Estimates, from a fitted model

Columns: ML-estimated band gap [eV]; ML-estimated thermal conductivity κ [W/mK]
FeSiN₂, 2.00 17.6
MgZr2NiO6, 3.66 4.10
NaC₃S₃, 2.69 2.27
Ti₀.₉₂₁₅In₀.₀₄₈₅S₂, 0.71 4.50
CdZnSO, 2.46 5.7
P₄Pd, 0.55 11.6
Zn₀.₉₈Hf₀.₀₂O, 3.31 22.9
Mg(AlSe2)2, 3.46 2.54
CdCu₂P₂S₆, 2.41 1.18
BaCuS₀.₉₆O₀.₀₄F, 3.23 1.36
hexagonal CsHoSe₂O₆ (P6₃mc), 4.86 1.37
cubic ZrSeO (P2₁3), 2.64 4.63
Mn₂Te₀.₉₉S₀.₀₁Se, 2.41 2.21
Ni₂AsHO₅, 3.62 4.99
CoK₂Br₄, 3.33 1.00
Na₂SnI₅.₄₆Br₀.₅₄, 1.55 0.436
rhombohedral GdKO₂ (R-3m), 5.28 4.83
Mg₃Yb₂Br₂O₅, 3.61 3.90
KAg₂Sb₀.₉₅Bi₀.₀₅S₃, 2.02 0.335
KNa₀.₉Li₀.₁Te, 2.65 1.05
Eu₀.₀₅Ca₁.₉₅AgSbS₄, 1.98 0.83
SnSe₀.₉₉O₀.₀₁, 0.87 1.47
In₀.₉₅Ga₀.₀₅Se, 1.33 4.73
Cd0.6Hg0.4Te, 0.56 1.03